# Learned estimates of DFT results for materials that may not exist (not first-principles results)

La2TiAg3 (Pmm2)
functional: ML-DFT (r2SCAN)
lowest plasma frequency ωp: 2.09 eV

YbAlCo4GeB (Amm2)
functional: ML-DFT (r2SCAN)
lowest plasma frequency ωp: 1.59 eV